| Formula | Space group | System | Theory | Remark | Result |
|---|---|---|---|---|---|
| CsBi2VO6 | P-1 | Bi(i) center, under the most favorable growth conditions for the defect | ML-r2SCAN with HSE06 band edges | further charges may be stable | energy of defect formation with the Fermi level at the gap centre 1.58 eV |
| Zn4Si2O7(OH)2 | Cmc21 | - | ML-r2SCAN | - | ε(0) 5.65 |